Estimates, from a fitted model

ML-estimated α_L [10⁻⁶/K]
Ga2Ge2S7 [C2/m] is 9.0
Co3Ga2Ge3O12 is 7.5
Mg3SiO5 is 8.8
Na4CdFe2P2O11 is 10.9
Er2NCl3 is 14.9
Ga2Mo is 11.7
HClO3 [P6_3] is 46.2
Ni0.86Re0.14 is 10.5